Machine-learning estimates, not calculations

Formula; Space group; System; Method; Remark; Result
zinc-blende SiGe; F-43m; Ca on Ge's site next to K on Si's site, an ordered alloy; surrogate HSE06 hybrid DFT; -; binding energy (positive if they attract) (between neutral defects) 1.86 eV
α-SnO; -; (Si_Sn + Y_Sn) complex; ML-predicted HSE06 hybrid DFT; -; binding energy (positive if they attract) (Si_Sn(0) + Y_Sn(+1) → Si_Sn–Y_Sn(+1)) 0.18 eV
monoclinic Ga2O3; -; (As_O + Cr_i) complex; ML-estimated HSE06 hybrid DFT; -; binding energy (positive if they attract) (Fermi level at the host's own trapped hole's level) -3.02 eV
alpha-quartz SiO2; P3221; Ca on Si's site next to Te on O's site; ML-predicted HSE06 hybrid DFT; -; binding energy (positive if they attract) (Ca_Si(-2) + Te_O(0) → Ca_Si–Te_O(-2)) 1.11 eV
rutile SnO2; P42/mnm; Si on Sn's site next to interstitial Na; ML-HSE06 hybrid DFT; -; binding energy (positive if they attract) (Si_Sn(+1) + Na_i(+1) → Si_Sn–Na_i(+2)) 0.02 eV
baddeleyite (ZrO2); -; (Ta_Zr + Cu_i) complex; surrogate HSE06 hybrid DFT; -; binding energy (positive if they attract) (Ta_Zr(0) + Cu_i(-1) → Ta_Zr–Cu_i(-1)) 0.38 eV
magnesium oxide (MgO); Fm-3m; (Zr_Mg + F_i) complex; surrogate HSE06 hybrid DFT; shallow levels aren't counted; transition level above valence band (+2/+1) 0.18 eV
calcium fluoride (CaF2); Fm-3m; (Al_Ca + H_i) complex; surrogate HSE06 hybrid DFT; -; binding energy (positive if they attract) (between neutral defects) 4.76 eV
rutile GeO2; P4_2/mnm; migration of the S_O–Vac_O pair, q = +2; ML-predicted HSE06 hybrid DFT; -; migration barrier 2.56 eV
zinc-blende GaP; F-43m; O hopping between interstitial positions, q = -2; ML-predicted HSE06 hybrid DFT; -; migration barrier 1.81 eV
wurtzite AlN; P6_3mc; (Fe_Al + Sb_Al) complex; ML-HSE06 hybrid DFT; shallow levels aren't counted; transition level above valence band (+2/+1) 2.15 eV
zinc-blende InP; -; (Zn_In + P_i) complex; surrogate HSE06 hybrid DFT; -; binding energy (positive if they attract) (Zn_In(-1) + P_i(+3) → Zn_In–P_i(+2)) 1.7 eV